Machine-learning estimates, not calculations

When Mo on Si's site next to Si on C's site in 4H-SiC [P63mc] is calculated with surrogate hybrid DFT (HSE06), the pairing energy for Mo_Si^{-} + Si_C^{0} ⇌ (Mo_Si–Si_C)^{-} (energy released on pairing) is 0.65 eV.
We ran estimated hybrid DFT (HSE06) on the Ti–As complex (Ti_Sn–As_Sn) in tetragonal rutile SnO2 and found that its pairing energy for As_Sn^{+} + Ti_Sn^{+} ⇌ (As_Sn–Ti_Sn)^{2+} (energy released on pairing) is 0.02 eV.